Estimated by a model fitted to DFT

1. Pm-3n Mo₃Si(111)/P-31m InSiTe₃(0001) interface: surrogate r2SCAN+rVV10 (remark: this method failed a lab check: work of separation) work of separation W_sep 2.57 J m-2
2. Pnma Ni₂Ge(101)/P6₃/mmc Er(0001) interface: surrogate r2SCAN+rVV10 work of separation W_sep 3.58 J m-2
3. Pmmn Cu3Al(100) on P6322 Ni3N(0001): surrogate r2SCAN+rVV10 work of separation W_sep 4.41 J m-2
4. Ag(001) on TiO2(001) (anatase structure): surrogate r2SCAN+rVV10 (remark: this method failed a lab check: a work of adhesion's change between two substrates) work of separation W_sep 0.76 J m-2
5. Pm-3m MgPd(100) on R-3m PtCoO2(11-20): surrogate r2SCAN+rVV10 work of separation W_sep 2.86 J m-2
6. P6₃/mmc Tm(0001)/Pbcn Mo₂C(101) interface: surrogate r2SCAN+rVV10 work of separation W_sep 4.09 J m-2
7. F-43m CuI(100) on P4/nmm BiOCl(001): surrogate r2SCAN+rVV10 work of separation W_sep 0.19 J m-2
8. Pm-3n Nb3Pt(100) on R-3m Sb(0001): surrogate r2SCAN+rVV10 work of separation W_sep 2.49 J m-2
9. La(111)–orthorhombic perovskite-structured LaInO₃(001) interface: surrogate r2SCAN+rVV10 (remark: this method failed a lab check: a work of adhesion's change between two substrates) work of separation W_sep 3.04 J m-2
10. I4/mmm TiAl3(001) on P42/nmc HfO2(100): surrogate r2SCAN+rVV10 (remark: this method failed a lab check: work of separation) work of separation W_sep 1.67 J m-2
11. Cmcm YGe3(010) on P63/mmc Zr(0001): surrogate r2SCAN+rVV10 work of separation W_sep 4.18 J m-2
12. P63/mmc V2AlC(0001) on Im-3m Cr(100): surrogate r2SCAN+rVV10 work of separation W_sep 4.08 J m-2
13. P63/mmc Hf(10-10) on Fd-3m LuIr2(100): surrogate r2SCAN+rVV10 work of separation W_sep 5.12 J m-2
14. P6₃/mmc PtSb(10-10)/Pm-3m ScPd₃(110) interface: surrogate r2SCAN+rVV10 work of separation W_sep 3.08 J m-2
15. Pm-3m LaB₆(111)/Im-3m Fe(111) interface: surrogate r2SCAN+rVV10 work of separation W_sep 2.64 J m-2
16. P4/mmm TiAl(101) on P-6m2 GaSe(0001): surrogate r2SCAN+rVV10 (remark: this method failed a lab check: work of separation) work of separation W_sep 0.66 J m-2
17. Ta(110)–α-MoB-structured MoB(110) interface: surrogate r2SCAN+rVV10 (remark: this method has passed no lab check, and failed one on pairs that react) work of separation W_sep 4.69 J m-2
18. Pnma Ni₂Si(101)/C2/m TaAs₂(20-1) interface: surrogate r2SCAN+rVV10 work of separation W_sep 2.53 J m-2
19. P-6m2 WC(11-20) on Immm Li2PdO2(011): surrogate r2SCAN+rVV10 (remark: this method failed a lab check: work of separation) work of separation W_sep 1.33 J m-2
20. Pm-3m YPt₃(100)/Cmcm ZrSi₂(010) interface: surrogate r2SCAN+rVV10 work of separation W_sep 4.77 J m-2
21. I4₁/amd WB(112)/Cmcm NbB(111) interface: surrogate r2SCAN+rVV10 work of separation W_sep 5.1 J m-2
22. Pmmn TaNi₃(100)/C2/m AlWO₄(20-1) interface: surrogate r2SCAN+rVV10 (remark: this method failed a lab check: work of separation) work of separation W_sep 1.42 J m-2
23. Zn(0001)–lithiophosphate-structured Li₃PO₄(010) interface: surrogate r2SCAN+rVV10 (remark: this method failed a lab check: a work of adhesion's change between two substrates) work of separation W_sep 0.46 J m-2
24. Pm-3m ScPt(110) on P4mm BaTiO3(100): surrogate r2SCAN+rVV10 (remark: this method failed a lab check: work of separation) work of separation W_sep 2.05 J m-2
25. Cmmm Ta5B6(111) on Fm-3m ThP(100): surrogate r2SCAN+rVV10 work of separation W_sep 2.55 J m-2
26. Pm-3m YMg(100)/Fm-3m NbN(100) interface: surrogate r2SCAN+rVV10 work of separation W_sep 2.28 J m-2
27. Fm-3m KH(100) on Fm-3m LiF(100): surrogate r2SCAN+rVV10 work of separation W_sep 0.22 J m-2
28. Fd-3m ZrW2(110) on Cmcm TiSi2(021): surrogate r2SCAN+rVV10 work of separation W_sep 4.65 J m-2
29. Cd(0001)–CuAl2-structured Ta₂Si(112) interface: surrogate r2SCAN+rVV10 (remark: this method has passed no lab check, and failed one on pairs that react) work of separation W_sep 2.06 J m-2
30. Fm-3m Cu(111)/R-3c IrF₃(01-12) interface: surrogate r2SCAN+rVV10 (remark: this method failed a lab check: work of separation) work of separation W_sep 1.56 J m-2
31. Fd-3m PrMg₂(110)/P6/mmm HfB₂(10-11) interface: surrogate r2SCAN+rVV10 work of separation W_sep 2.75 J m-2
32. I4₁/amd YSi₂(103)/Fm-3m Pt(110) interface: surrogate r2SCAN+rVV10 work of separation W_sep 4.53 J m-2